compound & space group & case & method & remark & result \\
\hline
monoclinic GeTeO (1 0 0) & P2$_1$/c & from the bulk band edges & ML-HSE06 & - & ionization energy 5.58 eV \\
tetragonal YMnFeO$_4$ & P4$_1$22 & - & ML-r2SCANh & - & electronic permittivity 4.58 \\
monoclinic BiInS$_3$ & C2/c & - & ML-r2SCAN & - & bulk modulus 40.6 GPa \\
rhombohedral KGaGeAs$_2$ & R3m & vanadium substitutional on arsenic, growth conditions giving the lowest defect formation energy & ML-r2SCAN with HSE06 band edges & further charges may be stable & formation energy with Fermi level in mid gap 2.04 eV \\
Nb$_3$Au$_2$/InP (001) metal-semiconductor junction & - & - & ML-r2SCAN with HSE06 band edges & this method failed a lab check & electron barrier 0.37 eV \\
tetragonal Ca$_2$Mg$_2$GeSi & P4mm & lithium substitutional on magnesium (Li$_\text{Mg}$) & ML-DD-RSH-CAM & further charges may be stable & transition level above valence band (0/-1) 0.00 eV \\
cubic Zr$_3$Au$_5$ & Pm$\bar{3}$m & - & ML-r2SCAN & - & plasma frequency 3.51 eV \\
orthorhombic La$_3$Ni$_7$ & Pnma & - & ML-PBEsol & - & energy of formation -0.26 eV/atom \\
hexagonal KPd$_3$Tl$_2$ (0001) & P6/mmm & - & ML-r2SCAN & - & work function 3.19 eV \\
trigonal BaZrNb$_2$O$_8$ & P$\bar{3}$m1 & - & ML-r2SCAN & - & bulk modulus 63 GPa \\
monoclinic SrCaSb$_2$S$_4$F$_2$ & P2$_1$ & - & ML-r2SCAN+rVV10 & - & static permittivity 25.2 \\
TiNbMnZr & P4mm & - & ML-r2SCAN & - & bulk modulus 108 GPa \\
CdIn4As4S & Cm & - & ML-r2SCANh & - & static permittivity 13.6 \\
Mo$_5$Ge$_3$ (110) (I4/mcm) deposited on Ca$_2$Al$_2$O$_5$ (110) (Ima2), lattice match 2 & - & - & ML-r2SCAN+rVV10 with HSE06 band edges & this method failed a lab check & electron barrier 2.80 eV \\
71Nb$_2$O$_5$·29Sc$_2$O$_3$ glass & - & - & ML-r2SCAN+rVV10 & a learned potential made the glass & Young's modulus 85 GPa \\
Ga$_{14}$Te$_{86}$ glass & - & - & an ML model of a learned potential & - & density 5.60 g/cm³ \\